Estimates from a network trained on simulations (not simulated directly):

When the Er_Mg defect in MgSiAs2 (space group I-42d) (optimal growth conditions for forming the defect) is calculated with ML-r2SCAN with HSE06 band edges (remark: further charges may be stable), the formation energy E_f of the defect with charge +1 for a Fermi level at the top of the valence band is 0.78 eV.
We ran ML-r2SCAN with HSE06 band edges on the H_i defect in Mg3O(SeO4)2 (space group P21/m) (optimal growth conditions for forming the defect) (remark: further charges may be stable) and found that its formation energy E_f of the defect with charge +1 for a Fermi level at the top of the valence band is -1.97 eV.
When the Co_Ta defect in AlTaO4 (space group C2/m) (optimal growth conditions for forming the defect) is calculated with ML-r2SCAN with HSE06 band edges (remark: further charges may be stable), the formation energy E_f of the defect with charge +1 for a Fermi level at the top of the valence band is 2.27 eV.
When C on Bi's site in CsSnBi (space group Pnma) (in the growth that favours it most) is calculated with ML-r2SCAN+rVV10 with HSE06 band edges (remark: further charges may be stable), the formation energy E_f of the defect with charge +1 for a Fermi level at the top of the valence band is 3.63 eV.
We ran ML-r2SCAN with HSE06 band edges on the H_i defect in ordered Cs0.5Rb0.5Bi (space group P212121) (optimal growth conditions for forming the defect) (remark: further charges may be stable) and found that its formation energy E_f of the defect with charge +1 for a Fermi level at the top of the valence band is 0.87 eV.
We ran ML-r2SCAN+rVV10 with HSE06 band edges on the Y_Hf defect in HfSnS3 (space group Pnma) (optimal growth conditions for forming the defect) (remark: further charges may be stable) and found that its formation energy E_f of the defect with charge +1 for a Fermi level at the top of the valence band is 1.59 eV.
We ran ML-r2SCAN+rVV10 with HSE06 band edges on the H_i defect in Ag2CdSiS2Se2 (space group C2) (optimal growth conditions for forming the defect) (remark: further charges may be stable) and found that its formation energy E_f of the defect with charge +1 for a Fermi level at the top of the valence band is 0.52 eV.
We ran ML-r2SCAN with HSE06 band edges on interstitial H in MgSO4 (space group Cmcm) (in the growth that favours it most) (remark: further charges may be stable) and found that its formation energy E_f of the defect with charge +1 for a Fermi level at the top of the valence band is -1.85 eV.
When the Zn_In defect in CaIn2O4 (space group Fd-3m) (optimal growth conditions for forming the defect) is calculated with ML-r2SCAN with HSE06 band edges (remark: further charges may be stable), the formation energy E_f of the defect with charge +1 for a Fermi level at the top of the valence band is 1.52 eV.
When the Bi_C defect in ScAlCO (space group P63mc) (optimal growth conditions for forming the defect) is calculated with ML-r2SCAN with HSE06 band edges (remark: further charges may be stable), the formation energy E_f of the defect with charge +1 for a Fermi level at the top of the valence band is 3.53 eV.
When the Te_Ta defect in Ta6S13(TeS3)2 (space group P63/m) (optimal growth conditions for forming the defect) is calculated with ML-r2SCAN+rVV10 with HSE06 band edges (remark: further charges may be stable), the formation energy E_f of the defect with charge +1 for a Fermi level at the top of the valence band is 0.80 eV.
We ran ML-r2SCAN with HSE06 band edges on Cl on O's site in La5O2NS4 (space group C2/m) (in the growth that favours it most) (remark: further charges may be stable) and found that its formation energy E_f of the defect with charge +1 for a Fermi level at the top of the valence band is -0.67 eV.